Estimates from a network trained on simulations (not calculations):

B6 Fe2 Nb1 Ni3 O17 (#141) by ML-r²SCAN+U → estimated Eg 0.99 eV
Cr1 O3 Sc1(01-12) (#167), from the bulk band edges by ML-r²SCAN+U → VBM depth below vacuum 5.12 eV
Ag1 Br3 Ga1 Hg2 Se1(001) (#2) by ML-r²SCAN → VBM depth below vacuum 6.14 eV
Cu4 Ho1 S1 Ti1 (#221) by ML-r²SCAN → room-temperature resistivity 57 micro-ohm cm
Ba2 Cr1 Fe1 O5 (#164) by ML-r²SCAN+U → E_f -2.56 eV atom⁻¹
β-Al0.25Ga1.75O3–β-Al1.25In0.25Ga0.5O3 heterointerface (substrate: β-Al0.5In0.25Ga1.25O3(010)) by an ML model of a dielectric-dependent hybrid with spin–orbit coupling (remark: this method failed a lab check) → band offset CBM(β-Al1.25In0.25Ga0.5O3) − CBM(β-Al0.25Ga1.75O3) 0.50 eV
Ca2I3Br (C2/m) by ML-HSE → estimated Eg 4.67 eV
monolayer TiS3 supported on Rh(100) by ML-r²SCAN+rVV10 → work per unit area to rigidly separate the interface 3.23 J/m^2
As3 Pd1 Pt4 Y2 (#115) by ML-r²SCAN → plasma energy ħω_p 3.50 eV
Nb(110)/TeO2(101) stack by ML-r²SCAN+rVV10 with HSE06 band edges → n-type SBH 1.68 eV
Sr (#194), dilute limit of S doping by ML-r²SCAN → solution energy E_sol (elemental solute reference) -2.74 eV
C-doped Rh at 600 K by ML-r²SCAN → Gibbs free energy of grain boundary segregation -0.75 eV
MgZn3Se4 (P-43m), interstitial Li by an ML model of the study of a defect (r²SCAN+rVV10, against HSE06's band edges) (remark: further charges may be stable) → defect formation energy (DFE) with EF at the center of the band gap, under defect-favoring growth conditions 0.12 eV
La3 Zr5 (#189) by ML-r²SCAN → estimated Eg 0.00 eV
Ca2 Mg1 Sn3 Te6 (#12) by ML-r²SCAN+rVV10 → modulus of rigidity (G) 26.6 GPa
In0.1875Al0.8125N–ZnO heterointerface (substrate: GaN(10−10)) by ML-HSE06 with spin–orbit coupling (remark: this method failed a lab check) → band offset VBM(In0.1875Al0.8125N) − VBM(ZnO) -0.39 eV